Estimates, from a fitted model

Columns: ML-estimated thermal conductivity [W m⁻¹ K⁻¹]; ML-estimated heat of formation [eV atom⁻¹]; ML-estimated T_m [K]; ML-estimated highest zone-centre phonon frequency [cm-1]; ML-estimated Debye temperature [K]
MgSbSO 3.62, -1.5, 1218, 591, 300
Ca1.004Mg0.982Fe0.011Mn0.0026Be0.0004C2O6 5.7, -2.4, 1308, 1473, 580
NaYTeO 2.52, -2.4, 1570, 453, 260
Y0.12In0.88N 15.2, -0.30, 1698, 628, 380
TaAsO5 5.9, -2.3, 1613, 1037, 370
Ba2B2Si4O13 (C2/c, No. 15) 2.41, -3.2, 1705, 1247, 510
SnCaS2 1.65, -1.5, 1337, 275, 280
YbLi2Sb2 1.88, -0.8, 1204, 287, 210
Ca0.94Mg0.06CO3 2.39, -2.5, 1332, 1506, 500
Zr0.66Y0.34O1.926 3.05, -3.8, 2577, 775, 560
Ca2.958Mg0.0024Mn0.0006Fe0.099Al1.94Si3O12 7.2, -3.4, 1936, 992, 820
Ba0.94Cd0.06F2 3.19, -4.1, 1492, 302, 280
Sn0.36Pb0.64S 0.62, -0.51, 1094, 191, 200
Hg0.8Sn0.2Cl 0.446, -0.77, 512, 268, 120
CrSnSe3 1.64, -0.57, 1118, 288, 210
Cu0.84Be0.04Cd0.12Se0.85S0.15 2.01, -0.27, 1016, 398, 220
TbBiO3 (Pnma) 1.33, -2.5, 1725, 604, 300
ZnGe0.9Sn0.1P2 19.3, -0.27, 1271, 398, 420
Tm1.98Fe0.02O3 7.9, -3.9, 2594, 614, 390
BaPb(GeO3)3 2.00, -2.0, 1550, 885, 350
Tb0.86Ho0.14MnO3 2.42, -3.0, 2092, 655, 460
Sr0.1La2.9GaO6 2.44, -3.4, 2172, 666, 380
Yb2Ge2Se7 1.03, -1.1, 1223, 287, 190
InCuSCl2 (Cmcm, No. 63) 1.24, -0.9, 819, 360, 210